All results below come from a machine-learned surrogate that estimates what the named method would give; none is a calculation or measurement. Some random noise has been added.

Note on the F-Mg pair ($\mathrm{F_{Te}}$–$\mathrm{Mg_{Zn}}$) in ZnTe (No. 216): E$_{bind}$ for neutral defects (positive means attraction) with estimated HSE is 0.9 eV.
If estimated HSE is used for the Sᵢ-Na_Si complex in zinc-blende Si₀.₅Ge₀.₅ (atomically ordered alloy), the resulting binding energy (positive if they attract) (between neutral defects) is about 2.7 eV.
With the estimated HSE functional, the sequential binding energy (energy with which the preformed neutral cluster holds one further neutral interstitial) for the Li_i defect trapped by the B3V cluster in diamond cubic Si works out to 2.1 eV.
The estimated HSE prediction for the Eb (> 0 is attractive) for neutral pair from neutral constituents of Hf on Si's site next to Mo on Si's site in diamond cubic Si (Fd-3m) is 2.2 eV.
Question: For an overlayer of Au(001) on B-terminated aluminium diboride-type NbB2(0001) with 6.0 atoms of B per square nanometre at the buried interface (remark: not checked against measurements), what is the separation energy per unit area (after relaxation, impurity kept on the side that minimizes the energy) in estimated r²SCAN? Answer: 1.5 J/m^2.
Note that the estimated HSE complex binding energy for neutral pair from neutral constituents (positive if bound) for a silicon–barium defect pair (Si_Ca–Ba_Ca) in cubic CaF₂ is 1.86 eV.
Estimated binding energy (positive if they attract) (between neutral defects) for a pair made of Ru at an interstitial site and B on the Ge site in zinc-blende Si$_{0.5}$Ge$_{0.5}$ (chemically ordered alloy) (estimated HSE): 0.9 eV.
Within estimated HSE, the binding energy E_b (> 0 is attractive) for neutral defects for vanadium on the Ti site paired with a missing Sr atom in tetragonal strontium titanium trioxide comes to about 2.21 eV.
The segregation energy (best interface site versus semiconductor bulk, negative values favour pile-up) that estimated r²SCAN assigns to a single N interstitial at the junction of Pt and Ge(111) (remark: an idealized interface) is -2.1 eV.
Property: cumulative binding energy; system: a monovacancy with two Sb and one Sn substituted in its first shell in diamond-cubic Ge (Fd-3m) (remark: all defects neutral); estimated HSE value: 3.6 eV.
Q: What is the estimated HSE binding energy (positive if they attract) (between neutral defects) for platinum at an interstitial site adjacent to a substitutional calcium impurity at the zirconium site in baddeleyite (ZrO2)? A: 5.8 eV.
The interface segregation energy (lowest-energy interface site minus semiconductor bulk site) obtained with estimated r²SCAN for one Ni atom in an interstitial position at the interface of Si(111) with an overlayer of Zr5Ge3 (Mn5Si3 type) (remark: an idealized interface) is -1.6 eV.
Evaluating the relaxed interfacial work of separation for the TiN(001)/ZrO2(-111) (baddeleyite type) interface after the addition of 11.3 atoms of O per square nanometre (remark: not checked against measurements) with estimated r²SCAN gives 0.25 J/m^2.
The estimated r²SCAN result for the segregation energy (final minus initial energy as the dopant leaves the semiconductor interior for the best interface site) of one Zn atom in an interstitial position at the junction of Pd and SiGe(110) (remark: an idealized interface) is -2.7 eV.
